amorphous Al45Fe41Hf14 oxide by ML-r²SCAN+rVV10 (remark: a learned potential made the glass) -> formation energy -2.9 eV/atom
LaPr7Nb8O32 [C2], Nb vacancy by ML-r²SCAN with HSE06 band edges (remark: further charges may be stable; 4f levels left out) -> transition level above valence band (0/-1) 2.0 eV
PbOs electrode on amorphous hafnium oxide by ML-r2SCAN (remark: a learned potential made the glass) -> unrelaxed work of separation 0.2 J/m²
titanium carbide (110)/cobalt(0001) interface by ML-r²SCAN+rVV10 (remark: this method failed a lab check) -> work of separation 4.7 J/m²